Approximate values from a learned model for real and hypothetical materials

Q: What does ML-r2SCAN+U give for Ir2 Mg1 O8 Si1 Sr1 (space group P-1) (at 300 K)?
A: The phonon thermal diffusivity is 1.3 mm²/s.

Task: estimate the ML-r2SCAN+U result for Al1 Ca2 Lu1 O5 (space group Ima2) (at 300 K).
Answer: phonon thermal diffusivity 1.2 mm²/s

Task: estimate the ML-DFT (r2SCAN) result for Ba4 Ga2 Ge4 Se6 Sr1 (space group Pca21) (at 300 K).
Answer: phonon thermal diffusivity 0.8 mm²/s

Task: estimate the ML-r2SCAN+rVV10 result for Ge2 Pt1 S2 Se2 (space group C2/m) (at 300 K).
Answer: phonon thermal diffusivity 11 mm²/s

Task: estimate the ML-r2SCAN+rVV10 result for Cd4 O1 Te3 (space group P1) (at 300 K).
Answer: phonon thermal diffusivity 1.1 mm²/s

Q: What does ML-DFT (r2SCAN) give for ZnB6N6 (space group P31m) (at 300 K)?
A: The phonon thermal diffusivity is 23 mm²/s.

Task: estimate the ML-DFT (r2SCAN) result for Ba5TeS4 (space group C2/m) (at 300 K).
Answer: phonon thermal diffusivity 2.6 mm²/s

Task: estimate the ML-r2SCAN+rVV10 result for EuAt2 (space group P-3m1) (at 300 K).
Answer: phonon thermal diffusivity 1.3 mm²/s

Q: What does ML-DFT (r2SCAN) give for C2 La1 Li1 N4 (space group P21/m) (at 300 K)?
A: The phonon thermal diffusivity is 2.0 mm²/s.

Q: What does ML-DFT (r2SCAN) give for zinc metaborate (ZnB2O4) (space group P63mc) (at 300 K)?
A: The phonon thermal diffusivity is 8 mm²/s.

Task: estimate the ML-DFT (r2SCAN) result for MgReN3 (space group P21) (at 300 K).
Answer: phonon thermal diffusivity 4 mm²/s

Task: estimate the ML-r2SCAN+rVV10 result for ordered Al0.5Ga1.5Se3 (space group Imm2) (at 300 K).
Answer: phonon thermal diffusivity 3.7 mm²/s